# A fitted model's guesses for materials that may not exist

[ML-DFT-HSE06] caesium tetrathiomolybdate (Cs2MoS4) [Pnma]: αe = 27 Å³ per formula unit